Predictions of a model fitted to DFT for real and hypothetical materials (not simulated directly).

According to ML-r²SCAN with HSE06's shift, a-Zr<sub>17</sub>Ta<sub>6.5</sub>Al<sub>6.1</sub>Lu<sub>4.4</sub>O<sub>66</sub> (remark: a learned potential made the glass; this method failed a lab check) has a predicted Tauc-plot optical bandgap of 5.0 eV. At the ML-DFT (r2SCAN) level, antifluorite dicalcium germanide (temp. 300 K) shows an isotopically pure κ<sub>ph</sub> of 7 W m⁻¹ K⁻¹. At the ML-DFT (r2SCAN) level, Pd<sub>6</sub>CuAl in I4<sub>1</sub>/amd shows a predicted band gap of 0.0 eV. At the ML-DFT (r2SCAN) level, PtAu/amorphous SiO<sub>2</sub> (remark: a learned potential made the glass; this method failed a lab check) shows a Φ<sub>m</sub>,eff of 5.0 eV. At the ML-DFT (r2SCAN) level, YScCr<sub>3</sub>O<sub>12</sub> in Pc shows an ε<sub>∞</sub> (r2SCAN) of 3.5. At the ML-DFT (r2SCAN) level, CrIrPd<sub>2</sub>(114) surface in I4/mmm shows a r²SCAN adsorption energy of H<sub>2</sub>O of -0.7 eV. According to ML-DFT (r2SCAN), Pd2Ag3Au in Cmmm has a plasma frequency of 6.2 eV. At the ML-r²SCAN+rVV10 level, Hf<sub>2</sub>O<sub>3</sub>Se in P4/nmm shows a m<sub>e</sub>* of 0.7 m0. According to ML-DFT (r2SCAN), Sr<sub>4</sub>CuAg<sub>3</sub>Pd<sub>3</sub>Au(111) surface in Cmmm has a surface energy γ of 0.7 J/m^2. At the ML-hybrid DFT (HSE06) level, In4Sb2S9 in P-3c1 shows a predicted band gap of 1.4 eV. According to ML-hybrid DFT (HSE06), rubidium trifluorocadmate in Pnma has a predicted band gap of 5.6 eV. At the ML-r²SCAN+rVV10 with HSE06 band edges level, the LaSn<sub>3</sub>(110) (Pm-3m)/Si<sub>3</sub>Ge(112) (P-4m2) [diamond structure (110)] interface (remark: this method failed a lab check) shows an E<sub>c</sub> − E<sub>F</sub> at the interface of 0.5 eV. At the ML-DFT (r2SCAN) level, V<sub>3</sub>Ru<sub>4</sub>Ge(01-18) surface in R-3m shows a surface energy γ of 2.3 J/m^2. At the ML-r²SCAN+rVV10 level, a-Si<sub>13.2</sub>In<sub>10.2</sub>W<sub>7.3</sub>Ga<sub>2.3</sub>O<sub>67</sub> (remark: a learned potential made the glass) shows a gravimetric density of 4.7 g/cc. At the ML-r²SCAN with HSE06's shift level, amorphous Si82Ba18 oxide (remark: a learned potential made the glass; this method failed a lab check) shows a predicted Tauc-plot optical bandgap of 6.5 eV. At the ML-DFT (PBEsol) level, TaZnAl(001) surface in Imma shows a WF of 4.3 eV. According to ML-DFT (r2SCAN), tristrontium diphosphide(01-12) surface in P-3m1 has an ionization energy of 3.2 eV. At the ML-DFT (r2SCAN) level, Mg<sub>3</sub>Si<sub>9</sub>N<sub>36</sub>C in R3m (remark: without LO-TO splitting) shows a highest optical phonon frequency at Γ of 2290 cm-1. According to ML-r²SCANh, ZnZrN<sub>2</sub> in Pna2<sub>1</sub> (remark: without LO-TO splitting) has a highest optical phonon frequency at Γ of 757 cm-1. According to ML-DFT (r2SCAN), a-Ta<sub>23.9</sub>Li<sub>18</sub>O<sub>36.6</sub>N<sub>21.5</sub> (remark: a learned potential made the glass) has a dielectric constant κ (static) of 19. At the ML-DFT (r2SCAN) level, amorphous Fe54Co27Al10B9 (remark: a learned potential made the glass) shows a gravimetric density of 7.3 g/cc. At the ML-DFT (r2SCAN) level, Ca<sub>7</sub>MgFe<sub>4</sub>Br<sub>4</sub>O<sub>12</sub> in Cc (remark: without LO-TO splitting) shows a highest optical phonon frequency at Γ of 713 cm-1. According to ML-DFT (r2SCAN), largely disordered BaW on amorphous HfO2 (remark: a learned potential made the glass; this method failed a lab check) has a Φ<sub>m</sub>,eff of 3.3 eV. According to ML-hybrid DFT (HSE06), LiZn(NH<sub>2</sub>)<sub>2</sub>F in Cmcm has a ΔH<sub>f</sub> of -0.8 eV/atom.